All results below come from a machine-learned surrogate that estimates what the named method would give; none is a calculation or measurement. Some random noise has been added.

Within ML-predicted r2SCAN+rVV10, the impurity-modified work of separation for the TiN(001)/YTaO4(010) (M′-fergusonite structure) junction incorporating 3.7e14 atoms/cm² of Cr (remark: this method failed a lab check: a work of adhesion's change between two substrates) comes to about 1.5 J/m2.
In the case of Au(111)/Nb-ended NbB2(0001) (aluminium diboride structure) with B at 1/4 monolayer coverage between film and substrate (remark: not checked against measurements), the relaxed interfacial work of separation from ML-predicted r2SCAN is 3.5 J/m2.
Property: relaxed adhesion energy (work per area to split the interface, minimized over which surface keeps the impurity); system: delafossite-type PtCoO2(11-20) covered first with 13.9 atoms of N per square nanometre and then with Pt(001) (remark: this method has passed no lab check, and failed one on pairs that react); ML-predicted r2SCAN+rVV10 value: about 0.70 J/m².
Within ML-predicted HSE06, the neutral-interstitial binding energy for the defect in Si made by adding the W interstitial to the S4V cluster comes to 0.5 eV.
The ML-predicted HSE06 number for the interstitial binding energy (relative to the existing neutral cluster and a distant neutral interstitial, positive if bound) of Si containing W at an interstitial site attached to a dopant-vacancy complex of composition GaV is 2.7 eV.
If you need the energy of segregation (dopant at the optimal interface site minus dopant in the semiconductor) for Be substituting for Si in the interfacial region of amorphous Y0.9Hf0.1O1.55/SiGe3(001) (remark: an idealized interface; a learned potential made the glass), ML-predicted r2SCAN gives about -0.6 eV.
Method: ML-predicted HSE06; property: pairwise binding energy; structure: Sb substituting for N with Ru at an interstitial site as its nearest neighbour in wurtzite GaN (remark: all defects neutral); value: about 1.2 eV.
Our ML-predicted HSE06 estimate of the binding energy (separated minus paired, all defects neutral) for one Bi atom in place of a host O atom as a nearest neighbour of the As-on-O substitution in CeO2 is about 1.1 eV.
If ML-predicted r2SCAN is used for the F_i defect at the boundary between SiGe(110) and a film of Cr (bcc) (remark: an idealized interface), the resulting bulk-to-interface segregation energy is -1.4 eV.
Entry for an interface between TaN and SiGe(110) containing Ga at a site normally held by Si (remark: an idealized interface): ML-predicted r2SCAN segregation energy (best interface site versus semiconductor bulk, negative values favour pile-up) = about -0.6 eV.
The ML-predicted HSE06 result for the neutral-state binding energy of Li substituting for Si next to one Al atom in an interstitial position in Si is 4.85 eV.
The ML-predicted HSE06 number for the pair binding energy (energy of the isolated neutral defects minus that of the neutral pair) of an extra O atom between lattice sites as a nearest neighbour of the C interstitial in germanium is about 0.4 eV.
